Pb5H4CuO4 (P4_12_12, No. 92) by ML-r²SCAN+rVV10 -> compression modulus 29.4 GPa
Zn2Ni4Y3 (Amm2, No. 38) by ML-PBEsol -> compression modulus 104 GPa
C6H4N2O7U (P2_12_12_1, No. 19) by ML-r²SCAN+rVV10 -> compression modulus 24.4 GPa
Hf2O3 (P-4m2, No. 115) by ML-PBEsol -> compression modulus 248 GPa